Predictions of a model fitted to DFT for real and hypothetical materials (not calculations).

BiAl₈P₇ in F-43m / ML-DFT-r2SCAN / hole effective mass mp* 0.58 m_e
AlSb(001) contacted by TiIr₃ / ML-DFT-r2SCAN / γ_int 0.59 J/m²
Fm-3m ZrO₂(110) on top of P-3m1 SrMg₂N₂(0001) / ML-r2SCAN+rVV10 with HSE06 band edges / ΔEv (ZrO₂ relative to SrMg₂N₂) -2.13 eV
Nb3AuZn in P213, (100) surface / ML-DFT-r2SCAN / γ_surf 2.14 J/m²